| Compound | Space group | Functional | Remark | Result |
|---|---|---|---|---|
| Sn3Si2O(PO4)6 | No. 148 | ML-r²SCAN | - | formation energy -2.36 eV per atom |
| melt-quenched amorphous Nb2O5–Al2O3–HfO2 (30.2 mol% Nb2O5, 24.8 mol% Al2O3, 45 mol% HfO2) | - | ML-r2SCAN+rVV10 | a learned potential made the glass | formation energy -3.21 eV/atom |
| B-type pentoxide-structured Ta2O5(110)–Ru(0001) interface | - | ML-r2SCAN+rVV10 with HSE06 band edges | - | electron barrier 1.81 eV |
| H34C11N10O2 | No. 1 | ML-HSE | - | estimated band gap 5.70 eV |